S3 Sb1 Tl3 (#11) by ML-r2SCAN+rVV10 -> predicted Eg^dir (with SOC) 1.02 eV